Approximate values from a learned model for possibly hypothetical materials

compound; symmetry; system; functional; remark; result
RbSmS2(10-11)/InSe(0001) (P-6m2); -; -; ML-r2SCAN+rVV10 with HSE06 band edges; 4f levels left out; band offset VBM(RbSmS2) − VBM(InSe) 0.15 eV
Ir(111)/SnSe2 monolayer; -; -; ML-r2SCAN+rVV10; -; unrelaxed work of separation W_sep 2.80 J m-2
rhombohedral SrTeI6; R-3; -; ML-PBE0; without LO-TO splitting; highest-frequency Γ mode without LO–TO splitting 163 cm-1
orthorhombic Hf2Sc2O7; Pnma; -; ML-HSE06; without LO-TO splitting; highest-frequency Γ mode without LO–TO splitting 786 cm-1
CuAu(101) bonded to M′-fergusonite-type YTaO4(010); -; -; ML-r2SCAN+rVV10; this method failed a lab check; work of separation 0.58 J m-2
Mg3La2Bi; Pm; -; ML-r2SCAN; -; unscreened plasma frequency 2.12 eV
monoclinic BSbO4; P2_1/c; -; ML-r2SCAN; -; high-frequency dielectric constant 3.73
amorphous Al79Si14Ti7 oxide; -; -; ML-r2SCAN; a learned potential made the glass; static dielectric constant 8.6
amorphous Nb61Ba39 oxide; -; -; ML-r2SCAN; a learned potential made the glass; static dielectric constant 16.1
In0.6875Ga0.3125As0.1875Sb0.8125–In0.5625Al0.0625Ga0.375As heterointerface (substrate: InAs(001)); -; -; ML-HSE06 + spin-orbit coupling; this method failed a lab check; band offset VBM(In0.6875Ga0.3125As0.1875Sb0.8125) − VBM(In0.5625Al0.0625Ga0.375As) 0.59 eV
orthorhombic Cu2MgSiSe2S2; Fmm2; N_S defect; ML-r2SCAN with HSE06 band edges; further charges may be stable; (0/−) CTL above the VBM 0.60 eV
Zr4V3AuBr6Cl18; P-1; -; ML-r2SCAN+rVV10; -; ΔHf -1.76 eV atom⁻¹
tetragonal Rb2MnSnTe4; I-42m; -; ML-r2SCAN+rVV10; -; hole effective mass 1.42 m0
trigonal Si2O(BO3)2; P321; vacancy-mediated silicon self-diffusion, ion charge: 2, path: the easiest; ML-HSE06 on a learned potential's paths; -; diffusion barrier 2.00 eV
amorphous SiO2/HfO2 stack with an oxide layer whose cations are 75% terbium and 25% praseodymium; -; -; ML-r2SCAN; "a learned potential made the glass; this method failed a lab check; the HfO2 is largely crystalline"; ΔVT -0.470 V
Ti3Au/ZnS(001) contact; -; -; ML-r2SCAN; -; areal energy density of the interface -0.17 J m-2
rhombohedral RbScSe2; R-3m; -; ML-r2SCAN and r2SCAN+rVV10; -; high-frequency dielectric constant 5.72
Sr2(SeO3)(SeO4); Cm; at 300 K; ML-r2SCAN; -; lattice thermal conductivity κl in the absence of isotopic disorder 1.27 W m⁻¹ K⁻¹
rhombohedral MnGaFe3Ni6Mo3; R3m; -; ML-r2SCAN+rVV10, quasi-harmonic to first order; -; mean linear thermal expansion coefficient at 300 K from r2SCAN 9.7 10⁻⁶/K
a-Si0.6Ga0.4O1.8/SiGe3 insulator-semiconductor interface; -; -; ML-r2SCAN with hybrid band edges; "a learned potential made the glass; this method failed a lab check"; conduction band offset (CBO, Si0.6Ga0.4O1.8 relative to SiGe3) 2.13 eV
TiRh3/Si(110) contact, with F segregated at the interface; -; -; ML-r2SCAN with HSE06 band edges; this method failed a lab check; n-type Schottky barrier 0.62 eV
amorphous 32Ga2O3·24.2Nb2O5·43.8HfO2; -; -; ML-r2SCAN+rVV10; a learned potential made the glass; formation energy relative to the pure elements -2.80 eV atom⁻¹
ZrOs/β-Ga2O3(001) contact; -; -; ML-r2SCAN with HSE06 band edges; this method failed a lab check; n-type Schottky barrier -0.11 eV
a-ZrO2 with a largely disordered HfLu metal gate; -; -; ML-r2SCAN; "a learned potential made the glass; this method failed a lab check"; effective work function of the metal on the dielectric 3.52 eV